Surrogate-model predictions

wurtzite GaN (P63mc), interstitial Be next to interstitial Fe
functional: estimated HSE
remark: shallow levels aren't counted
(2+/+) CTL above the VBM: 3.08 eV

monoclinic HfO2 (P21/c), Nb on Hf's site next to Ti on Hf's site
functional: ML-estimated HSE
remark: shallow levels aren't counted
(+/0) CTL above the VBM: 3.48 eV

ordered ferroelectric Hf₀.₅Zr₀.₅O₂, interstitial Ta diffusion, doubly positive
functional: estimated HSE
migration barrier: 2.25 eV

Si-I, N-Pd pair (N_Si–Pd_Si)
functional: estimated HSE
remark: shallow levels aren't counted
(0/-) CTL below the CBM: 0.52 eV

alpha-Al₂O₃, As-vacancy pair (As_Al–V_Al)
functional: estimated HSE
remark: shallow levels aren't counted
(3-/5-) CTL above the VBM: 6.97 eV

α-quartz SiO₂ (P3₂21, #154), P-P pair (P_O–P_O)
functional: surrogate HSE
pair binding energy (> 0 is attractive) for neutral defects: 2.99 eV

4H-SiC, B-Cl pair (B_C–Clᵢ)
functional: ML-HSE
pair binding energy (> 0 is attractive) for (B_C-Clᵢ) (q = +1) formed from B_C (q = 0) + Clᵢ (q = +1): 1.51 eV